formula & space group & system & functional & remark & result \\
\hline
zinc bismuth selenide (ZnBiSe₂) & No. 62 & 300 K & ML-r²SCAN+rVV10 & - & lattice thermal conductivity along [001] 1.10 W/mK \\
Fe-Co-Pt compound FeCo₂Pt₆ & No. 12 & - & ML-r²SCAN & - & unscreened plasma energy of the conduction electrons 4.81 eV \\
Sr-Sc-Ga compound SrScGa₃ & No. 63 & - & ML-r²SCAN & - & ε″ (interband, 1.5 eV) 19.5 \\
Li₂Y₂Sc₄AgS₉ & No. 58 & - & ML-r²SCAN & - & ρ_calc 3.67 g/cc \\
lanthanum palladium oxide (La₄PdO₇) & No. 12 & (201̄) surface & ML-r²SCAN & - & predicted band gap energy at the crystal face 0.62 eV \\
Sc-Zn-Ga compound Sc₂ZnGa₈ & No. 123 & - & ML-r²SCAN & - & reflectivity (550 nm) 70.6 % \\
cobalt tantalum telluride (CoTa₄Te₄) & No. 55 & - & ML-r²SCAN+rVV10 & - & largest principal value of ω_p 2.71 eV \\
C₁₄H₁₉NO₅S & No. 4 & - & ML-HSE & - & predicted direct gap E_g^dir 5.43 eV \\
Ca-V-Sn compound Ca₂V₃Sn & No. 194 & - & ML-r²SCAN & - & reflectivity (450 nm) 47.7 % \\
Sr₄Si₂Mg₃ & No. 12 & - & ML-r²SCAN & - & product of resistivity and mean free path 44.8 ×10⁻¹⁶ Ω m² \\
V₃Si₁₁Tc₁₂Os & No. 140 & - & ML-r²SCAN & - & product of resistivity and mean free path 21.6 ×10⁻¹⁶ Ω m² \\
indium aluminum phosphide (InAl₂P₃) & No. 9 & - & ML-r²SCAN and r²SCAN+rVV10 & - & ionic dielectric constant 2.38 \\
Y2Mg6Sc4Cu7 & Cmmm & - & ML-r²SCAN & - & K/μ 2.41 \\
NiSn4O4(PO4)4 & P21/c & - & ML-r²SCAN+U & - & VB1–VB2 splitting in the spin channel of the VBM 0.003 eV \\
RhSi2Cu3In3 & P-62m & - & ML-r²SCAN & - & D(E_F) 0.297 per eV per atom \\
ordered GaSb₀.₅As₀.₅ & No. 115 & C replacing As (CAs), growth conditions giving the lowest defect formation energy & ML-r²SCAN+rVV10 with HSE06 band edges & further charges may be stable & defect formation energy at the valence band maximum (q = 0) 2.14 eV \\
LiLaF4 & Cmcm & - & ML-r²SCAN & - & mean longitudinal optical phonon energy 50.6 meV \\
potassium sodium titanium arsenide (K₂NaTiAs₂) & No. 72 & 300 K & ML-r²SCAN+rVV10 & - & median phonon lifetime (heat-carrying modes) 8.0 ps \\
V6PtZn & Pm-3 & - & ML-r²SCAN & - & α_s (opaque sample) 34.2 % \\
calcium yttrium indium iodide (CaYInI₆) & No. 163 & - & ML-r²SCAN+rVV10 shifted to the HSE06 gap & - & Δn(589 nm) 0.0223 \\
La3Y6V6Si5Rh10 & P1 & - & ML-r²SCAN & - & magnetisation μ_0M 0.012 T \\
PtSn₂ contact on GaAs(110) & - & - & ML-r²SCAN with HSE06 band edges & this method failed a lab check & hole injection barrier 0.45 eV \\
In-Al-Bi compound In₉Al₂Bi & No. 123 & - & ML-r²SCAN & - & T_lum (film thickness 10 nm) 12.7 % \\
Zr-Pd-Zn-Al compound ZrPd₄Zn₂Al & No. 123 & - & ML-r²SCAN & - & spectral position of the reflectivity minimum 601 nm \\